Surrogate-model predictions

| formula | system | method | remark | result |
|---|---|---|---|---|
| β-Si3N4 | Fe_Si-Ge_Si pair | ML-predicted HSE06 | - | binding energy with the Fermi level at mid-gap -0.03 eV |
| quartz-type GeO2 | Be on the Ge site next to Ga on the Ge site | surrogate HSE06 | shallow levels aren't counted | position of the +1/0 level above the VBM 0.66 eV |